# A fitted model's guesses for possibly hypothetical materials

When La3AuSnS7 [P63] (at 300 K) is calculated with ML-DFT-r2SCAN, the lattice thermal conductivity κ_l in the absence of isotopic disorder is 1.63 W/mK.
We ran ML-r2SCAN+U+rVV10 on K2MoCl4F2 [C2/m] and found that its ΔH_f is -2.09 eV atom⁻¹.
When a GaAs0.8125P0.1875/GaAs heterostructure (substrate: In0.125Ga0.875As(001)) is calculated with ML-HSE06+SOC (remark: this method failed a lab check), the CBO (GaAs − GaAs0.8125P0.1875) is -0.10 eV.
When a neutral Au vacancy in AlAu [Fd-3m] (Au-rich) is calculated with ML-DFT-r2SCAN, the formation energy is 1.34 eV.